Machine-learning estimates, not calculations

compound, symmetry, case, functional, result
ordered Hf₀.₅Zr₀.₅O₂, No. 7, "complex formed by a Cu interstitial and Sc replacing Hf (Cuᵢ–Sc_Hf), an ordered alloy", ML-estimated HSE, Eb (positive = bound) for Sc_Hf′ + Cuᵢ•• ⇌ (Sc_Hf–Cuᵢ)• 0.7 eV
monoclinic HfO₂, No. 14, complex formed by a N interstitial and Al replacing Hf (Nᵢ–Al_Hf), estimated HSE, Eb (positive = bound) for EF = Ev + Eg/2 0.77 eV